Surrogate-model predictions

crystal, symmetry, case, functional, result
wurtzite gallium(III) nitride, P63mc, fluorine–nitrogen complex (F_N–N_i), ML-estimated HSE06, "complex binding energy ((F_N–N_i)^{2+} from F_N^{2+} + N_i^{0}, positive means attraction) 0.75 eV"
4H-SiC, P63mc, Co on C's site next to P on Si's site, surrogate HSE06, "complex binding energy (E_F at midgap, positive means attraction) 1.15 eV"
monoclinic hafnium dioxide, P21/c, niobium–sodium complex (Nb_Hf–Na_i), ML-estimated HSE06, "complex binding energy (neutral pair from neutral constituents, positive means attraction) 1.52 eV"
diamond-cubic germanium, -, aluminum–strontium complex (Al_Ge–Sr_Ge), estimated HSE06, "complex binding energy ((Al_Ge–Sr_Ge)^{0} from Al_Ge^{-} + Sr_Ge^{+}, positive means attraction) 0.82 eV"
ordered Hf0.5Zr0.5O2, Pc, "gallium–titanium complex (Ga_O–Ti_Hf), ordered alloy phase", ML-predicted HSE06, "complex binding energy (Fermi level at the host's own trapped hole's level, positive means attraction) 0.93 eV"
disilicon dinitride oxide (Si2N2O), Cmc21, beryllium–hydrogen complex (Be_i–H_i), surrogate HSE06, "complex binding energy (E_F at the VBM, positive means attraction) -1.23 eV"
zinc-blende InP, F-43m, O on P's site next to a vacancy of P, ML-HSE06, "complex binding energy (neutral pair from neutral constituents, positive means attraction) 1.03 eV"
α-quartz silicon dioxide, -, germanium–lithium complex (Ge_Si–Li_i), surrogate HSE06, "complex binding energy (E_F at the CBM, positive means attraction) 2.07 eV"
zincblende gallium(III) arsenide, -, selenium–silicon complex (Se_As–Si_As), ML-predicted HSE06, "complex binding energy (E_F at midgap, positive means attraction) 0.28 eV"
monoclinic zirconium oxide, P21/c, silicon–tantalum complex (Si_O–Ta_Zr), ML-predicted HSE06, "complex binding energy ((Si_O–Ta_Zr)^{+} from Si_O^{0} + Ta_Zr^{+}, positive means attraction) 0.58 eV"
wurtzite aluminium nitride, P63mc, titanium–carbon complex (Ti_Al–C_i), ML-HSE06, "complex binding energy (E_F at the CBM, positive means attraction) 0.65 eV"
cubic indium sesquioxide, -, magnesium–tellurium complex (Mg_In–Te_O), ML-estimated HSE06, "complex binding energy ((Mg_In–Te_O)^{-} from Mg_In^{-} + Te_O^{0}, positive means attraction) 0.44 eV"
cubic zinc telluride, -, tin–manganese complex (Sn_Zn–Mn_i), ML-estimated HSE06, "complex binding energy ((Sn_Zn–Mn_i)^{-} from Sn_Zn^{0} + Mn_i^{-}, positive means attraction) 0.29 eV"
diamond cubic elemental silicon, Fd-3m, zinc–chlorine complex (Zn_Si–Cl_i), ML-HSE06, "complex binding energy ((Zn_Si–Cl_i)^{+} from Zn_Si^{0} + Cl_i^{+}, positive means attraction) 1.24 eV"
wurtzite zinc(II) oxide, P63mc, potassium–lithium complex (K_i–Li_i), ML-predicted HSE06, "complex binding energy ((K_i–Li_i)^{2+} from K_i^{+} + Li_i^{+}, positive means attraction) -0.33 eV"
InGaZnO4, P2/m, "Se on O's site next to a vacancy of O, an ordered alloy", surrogate HSE06, "complex binding energy (E_F at midgap, positive means attraction) 0.54 eV"